Surrogate-model predictions

formula  symmetry  case  theory  remark  result
monoclinic zirconium dioxide  No. 14  Mn atom occupying a Zr lattice site adjacent to an In atom occupying a Zr lattice site  ML-predicted DFT-HSE06  shallow levels aren't counted  transition level above valence band (0/-1) 1.31 eV
monoclinic hafnia  No. 14  Ca atom occupying a Hf lattice site adjacent to an As atom occupying a Hf lattice site  ML-DFT-HSE06  shallow levels aren't counted  transition level above valence band (+1/-1) 1.16 eV
α-quartz silica  No. 154  vacant Si site adjacent to a N atom occupying an O lattice site  estimated DFT-HSE06  shallow levels aren't counted  transition level above valence band (+1/0) 2.85 eV
rutile tin dioxide  -  Zr atom occupying a Sn lattice site adjacent to an Y atom occupying a Sn lattice site  estimated DFT-HSE06  shallow levels aren't counted  transition level above valence band (0/-1) 0.89 eV
4H-silicon carbide  -  S atom occupying a C lattice site adjacent to a Cl atom occupying a C lattice site  ML-predicted DFT-HSE06  shallow levels aren't counted  transition level above valence band (+5/+4) 1.02 eV
hexagonal gallium nitride  -  interstitial Li atom adjacent to a Si atom occupying a N lattice site  ML-predicted DFT-HSE06  shallow levels aren't counted  transition level above valence band (+2/+1) 0.78 eV